According to ML-r2SCAN+U, Pb3Co5Ga4O17 (Pca2_1, No. 29) has an electron effective mass of 1.04 m_0.
At the ML-HSE06 level, Cs2BaCd2Se4 (C2/m) shows a predicted bandgap energy of 2.40 eV.
At the ML-r²SCAN level, HfTi3AsP3O18 (C2221) shows a hole effective mass mp* of 3.5 m_0.
At the ML-r²SCAN level, CaRaF4 (Cmc2_1, No. 36) shows a predicted bandgap energy of 7.05 eV.